Machine-learning estimates, not calculations

Crystal  Method  Remark  Work of separation [J m-2]
cubic LaTe (100)/hexagonal ZnO (0001)B junction  ML-r2SCAN+rVV10  this method failed a lab check: work of separation  2.31
tetragonal TaNi2 (001)/tetragonal Sr2Nb5O9 (001) junction  ML-r2SCAN+rVV10  -  1.78
cubic TmMg (110)/trigonal TiS2 (0001) junction  ML-r2SCAN+rVV10  this method failed a lab check: work of separation  2.58
rhombohedral SrZrN2 (10-14)/cubic TiCoSb (110) junction  ML-r2SCAN+rVV10  -  1.48
tetragonal Hf3Ge2 (100)/cubic Co (110) junction  ML-r2SCAN+rVV10  -  4.09
hexagonal NbAu2 (11-20)/cubic Pb (100) junction  ML-r2SCAN+rVV10  -  1.85
cubic V3Ge (100)/tetragonal Hf2Si (001) junction  ML-r2SCAN+rVV10  -  4.39
Pnnm Ti2Se(010) on P63/mmc Lu(0001)  ML-r2SCAN+rVV10  -  2.96
tetragonal Ni2B (110)/hexagonal YSi2 (10-10) junction  ML-r2SCAN+rVV10  -  4.58
tetragonal V3B2 (100)/cubic HoHg (100) junction  ML-r2SCAN+rVV10  -  3.64
trigonal BaSb2O6 (10-11)/hexagonal MgTe (11-20) junction  ML-r2SCAN+rVV10  -  0.77
orthorhombic ScGe2 (010)/cubic K (110) junction  ML-r2SCAN+rVV10  -  1.12
cubic Ag (110)/orthorhombic InGaN2 (100) [wurtzite (11-20)] junction  ML-r2SCAN+rVV10  this method failed a lab check: work of separation  1.44
interface between Hf (0001) and rock salt-structured HfN (110)  ML-r2SCAN+rVV10  this method has passed no lab check, and failed one on pairs that react  3.76
Fm-3m Cu(111) on Imma Ca3GeO(011)  ML-r2SCAN+rVV10  this method failed a lab check: work of separation  2.16
triclinic Te3SeO8 (001)/orthorhombic Cu2HgSiS4 (110) junction  ML-r2SCAN+rVV10  -  0.2
cubic HfC (100)/tetragonal Y2BiO2 (103) junction  ML-r2SCAN+rVV10  -  1.44
orthorhombic SrSi6N8 (110)/cubic KCl (100) junction  ML-r2SCAN+rVV10  -  0.52
Pbcm CaNb2O4(100) on Pbam PbZrO3(001)  ML-r2SCAN+rVV10  -  1.34
I4/mmm Y2BiO2(103) on Pnnm InS(010)  ML-r2SCAN+rVV10  this method failed a lab check: work of separation  1.32
monoclinic HfZrO4 (102) [ferroelectric hafnia (210)]/trigonal GeO2 (10-10) junction  ML-r2SCAN+rVV10  -  2.96
Fm-3m NiSi2(110) on Pm-3m HfIr3(110)  ML-r2SCAN+rVV10  -  5.03
TaN (11-20) [P-62m]/cubic LiBr (100) junction  ML-r2SCAN+rVV10  this method failed a lab check: work of separation  0.28
cubic ErAs (100)/orthorhombic LaLuO3 (001) junction  ML-r2SCAN+rVV10  this method failed a lab check: work of separation  1.17